# Machine-learning estimates for possibly hypothetical materials

According to ML-r2SCAN+U, HgNiO<sub>3</sub> in #62 has a maximum plasma frequency of 2.04 eV. At the ML-r2SCAN level, Ag<sub>4</sub>AsPSe<sub>4</sub>S<sub>4</sub> in #123 shows a maximum plasma frequency of 1.63 eV. At the ML-r2SCAN level, CaPdZnIr2 in I-4m2 shows a maximum plasma frequency of 4.01 eV. According to ML-r2SCAN, MgTaB2Ir5Pt in P4/mmm has a maximum plasma frequency of 5.51 eV. At the ML-r2SCAN level, ScCu<sub>4</sub>P<sub>2</sub> in #136 shows a maximum plasma frequency of 4.37 eV. According to ML-r2SCAN, Na<sub>6</sub>ZnN in #148 has a maximum plasma frequency of 3.83 eV. According to ML-r2SCAN+rVV10, La<sub>4</sub>AuIrSe<sub>2</sub> in #2 has a maximum plasma frequency of 2.70 eV. At the ML-r2SCAN level, Sr<sub>6</sub>In<sub>5</sub>Ga in #65 shows a maximum plasma frequency of 5.22 eV. At the ML-r2SCAN level, La<sub>2</sub>Y<sub>4</sub>Cu<sub>9</sub>Ag<sub>3</sub> in #123 shows a maximum plasma frequency of 4.54 eV. At the ML-r2SCAN level, BaSrSi<sub>2</sub> in #26 shows a maximum plasma frequency of 1.97 eV. At the ML-r2SCAN level, Ca<sub>2</sub>FeGe<sub>3</sub> in #191 shows a maximum plasma frequency of 2.43 eV. At the ML-r2SCAN level, SnRu<sub>2</sub>B<sub>2</sub> in #70 shows a maximum plasma frequency of 2.22 eV.